Estimated by a model fitted to DFT

Formula  Method  Remark  Work of separation [J m⁻²]
film of Ir3Si4(100) on WC(10-10)  ML-r2SCAN+rVV10  -  3.41
film of ThTe(111) on Mo2GaC(0001)  ML-r2SCAN+rVV10  -  3.21
film of Zr3Ge(100) on TbHg(100)  ML-r2SCAN+rVV10  -  2.87
film of SrSn2As2(0001) on NbSb2(10-1)  ML-r2SCAN+rVV10  -  0.59
film of AuSn(0001) on Mg(10-11)  ML-r2SCAN+rVV10  -  2.36
Fm-3m VH2(110) on R-3m RbSmS2(0001)  ML-r2SCAN+rVV10  this method failed a lab check: work of separation  0.25
film of FeB(001) on Ni2B(101)  ML-r2SCAN+rVV10  -  3.75
film of Nb(111) on Ba3SnO(100)  ML-r2SCAN+rVV10  -  2.03
film of NbAs(001) on Pm(0001)  ML-r2SCAN+rVV10  -  3.24
film of V3Ge(111) on NaErS2(0001)  ML-r2SCAN+rVV10  this method failed a lab check: work of separation  1.27
I41/amd Sn(110) on R-3c InF3(10-14)  ML-r2SCAN+rVV10  this method failed a lab check: work of separation  1.01
Fm-3m Au(111) on P4/mbm Ta3B2(110)  ML-r2SCAN+rVV10  -  4.17
film of Si(100) on Bi2TeO5(100)  ML-r2SCAN+rVV10  -  1.85
film of body-centered cubic W(110) on ZrNi3(10-10)  ML-r2SCAN+rVV10  -  5.12
film of TbHg(111) on CaMg2Sb2(0001)  ML-r2SCAN+rVV10  this method failed a lab check: work of separation  1.31
film of Be(0001) on PrMg(111)  ML-r2SCAN+rVV10  -  2.31